Calculated results with some random noise added

- α-quartz SiO2, sodium interstitial beside aluminum substituting for silicon: approximate HSE06 binding energy of the pair in charge state 0 1.34 eV
- monoclinic ZrO2, nearest-neighbor pair of a Mg_Zr substitution and Cl in place of one O atom: approximate HSE06 binding energy (positive if they attract) (Cl_O(0) + Mg_Zr(-2) → Cl_O–Mg_Zr(-2)) 1.1 eV
- InP (F-43m), interstitial Ni diffusion, zinc-blende, charge 0: approximate HSE06 migration barrier (in all three dimensions) 0.74 eV
- hafnon (HfSiO4), nearest-neighbour configuration of the O monovacancy and the Hf monovacancy: approximate HSE06 (remark: the host may rearrange around v_Hf–v_O(+3); v_Hf–v_O(+3) may not be converged; the host may rearrange around v_Hf–v_O(+2)) +3/+2 ionization level above the VBM 0.77 eV
- Ru (P63/mmc), vacancy-assisted Ge on Ru sites (with V_Ru), hcp: approximate r2SCAN migration barrier (in all three dimensions) 2.23 eV
- 4H-SiC, 1NN complex of the C interstitial with one P atom in place of a host C atom: approximate HSE06 (remark: P_C–C_i(0) is lower with its parts further apart) binding energy (positive if they attract) (P_C(+1) + C_i(-1) → P_C–C_i(0)) 0.54 eV
- rhombohedral perovskite LaAlO3, nearest-neighbour pair of the Ca-on-La substitution and one Mg atom in place of a host Al atom: approximate HSE06 ε(0/-2) referenced to the valence band edge 0.86 eV
- beta-Ga2O3, empty O lattice site directly beside substitutional Mg on the Ga site: approximate HSE06 binding energy (positive if they attract) (Fermi level at the host's own trapped hole's level) -0.08 eV
- h-BN, substitutional C on the B sublattice paired with a H atom at an interstitial site: approximate HSE06 binding energy (positive if they attract) (C_B(+1) + H_i(+1) → C_B–H_i(+2)) -1.07 eV
- zircon, ZrSiO4, F on the O sublattice directly beside one N atom in place of a host O atom: approximate HSE06 (remark: the host may rearrange around F_O–N_O(-2)) 0/-2 level relative to the VBM 6 eV
- zinc-blende GaAs (F-43m), hydrogen interstitial: approximate HSE06 transition level above valence band (+1/-1) 0.3 eV
- monoclinic HfO2, nearest-neighbour pair of N substituting for O and the Lu-on-Hf substitution: approximate HSE06 (remark: the host may rearrange around Lu_Hf–N_O(+5); Lu_Hf–N_O(+5) may not be converged; the host may rearrange around N_O(+6); N_O(+6) may not be converged) binding energy (positive if they attract) (Fermi level at the host's own trapped hole's level) 0.58 eV
- hexagonal La2O3, F_O substitutional defect immediately neighbouring Si on the La sublattice: approximate HSE06 (remark: a level of F_O(0) may be missing) binding energy (positive if they attract) (between neutral defects) 1.11 eV
- α-Al2O3 (R-3c), F on O's site next to a vacancy of Al: approximate HSE06 (remark: the host may rearrange around F_O–v_Al(+2); the host may rearrange around v_Al(+1); v_Al can rearrange into a lower defect) energy gain upon F_O(+1) + v_Al(+1) → F_O–v_Al(+2) 1.17 eV
- litharge-type SnO, As atom at an interstitial site in charge state -1: approximate r2SCAN long-range migration barrier (within the (0 0 1) plane) 1.27 eV
- wurtzite GaN, Be on the Ga site paired with the Ga vacancy: approximate HSE06 (remark: Be_Ga–v_Ga(+1) can rearrange into a lower defect; the host may rearrange around Be_Ga–v_Ga(+1); Be_Ga–v_Ga can rearrange into a lower defect) binding energy associated with Be_Ga(0) + v_Ga(+1) → Be_Ga–v_Ga(+1) 0.92 eV
- Hf0.5Zr0.5O2 in hafnia's polar orthorhombic form, with Hf and Zr in alternate (001) planes, F_O-Sc_Hf pair: approximate HSE06 (0/-1) level measured from the valence band maximum 5.67 eV
- beta-Si3N4 (P63/m), Ge on Si's site next to Mg on Si's site: approximate HSE06 (remark: Ge_Si–Mg_Si(-4) has rearranged away from the named sites; some electrons of Ge_Si–Mg_Si(-4) may be the host's own; Ge_Si–Mg_Si(-4) may not be converged) binding energy (positive if they attract) (Ge_Si(-2) + Mg_Si(-2) → Ge_Si–Mg_Si(-4)) -1.1 eV
- fluorite-type calcium difluoride (Fm3̄m, No. 225), vanadium interstitial migration, q=+2, unpaired electrons: 3: approximate r2SCAN (remark: r2SCAN's barrier changed by -0.35 eV from the smaller supercell to the larger, so it may not be converged in the cell's size) migration barrier for 3D percolation 2.99 eV
- B4 ZnO, Ag_Zn-Li_i complex: approximate HSE06 binding energy (positive if they attract) (between neutral defects) 2.5 eV
- In2O3 (Ia-3), Co_int in the +3 charge state, bixbyite: approximate r2SCAN (remark: At the highest saddle the closed shell isn't the lowest electronic state; If the spin changes on the way, to 2 unpaired electrons, the barrier in r2SCAN in the smaller cell could be as low as 1.27 eV; If the spin changes on the way, to 4 unpaired electrons, the barrier in r2SCAN could be as low as 1.04 eV; If the spin changes on the way, to 4 unpaired electrons, the barrier in HSE06 could be as low as 0.83 eV) diffusion barrier (in all three dimensions) 2.2 eV
- 2H-WSe2 (P63/mmc), Nb_W substitution next to the W vacancy: approximate HSE06 (remark: at or just beyond a band edge in HSE06) transition level above valence band (+1/0) 0.2 eV
- crystalline InGaZnO4, with Ga and Zn ordered in rows, Sn-on-Ga substitution as a nearest neighbour of an empty Zn lattice site: approximate HSE06 (remark: the host may rearrange around Sn_Ga–v_Zn(+2); a lower state of Sn_Ga–v_Zn(+2) may be missing; the host may rearrange around v_Zn(+1); a lower state of v_Zn(+1) may be missing) energy lowering upon pairing, Sn_Ga(+1) + v_Zn(+1) → Sn_Ga–v_Zn(+2) 0.03 eV
- silicon, S_Si-Ni_i pair: approximate HSE06 energy of the +1/0 transition above the valence band top 0.54 eV
- SiGe, ordered as zinc blende (the real alloy is random), As on the Si sublattice adjacent to As substituting for Si: approximate HSE06 (remark: As_Si–As_Si(+2) can rearrange into a lower defect; As_Si–As_Si can rearrange into a lower defect) +2/+1 level, VBM-referenced 0.2 eV
- Y3Al5O12 (Ia-3d), Ga migration by the interstitial mechanism, garnet, charge +1: approximate HSE06 migration barrier (in all three dimensions) 0.49 eV
- MoS2 (P63/mmc), Ni interstitial [0], bulk 2H: approximate r2SCAN migration barrier (within the (0 0 1) plane) 1.27 eV
- Nb, substitutional Ti on the Nb sublattice diffusing with a Nb vacancy, bcc: approximate r2SCAN migration energy (in all three dimensions) 0.12 eV
- cubic diamond (C), S_C substitutional defect directly beside one Be atom in place of a host C atom: approximate HSE06 neutral binding energy 8.53 eV
- anatase (TiO2), H_i interstitial beside the oxygen vacancy: approximate HSE06 (remark: the atom fills the vacancy) binding energy (positive if they attract) (v_O(+2) + H_i(+1) + 2 e⁻ → v_O–H_i(+1)) 0.86 eV